{"compound": "Mo5Si3 on InGaP2(110)", "method": "ML-r2SCAN with HSE06 band edges", "remark": "this method failed a lab check", "electron barrier [eV]": 0.76}
{"compound": "MgAg/4H-SiC(000-1) stack", "method": "ML-r2SCAN with HSE06 band edges", "remark": "this method failed a lab check", "electron barrier [eV]": 2.23}
{"compound": "YZn12/diamond(111) stack", "method": "ML-r2SCAN with HSE06 band edges", "remark": "this method failed a lab check", "electron barrier [eV]": 4.26}
{"compound": "Eu/AlN(10-10) stack", "method": "ML-r2SCAN with HSE06 band edges", "remark": "this method failed a lab check", "electron barrier [eV]": 2.52}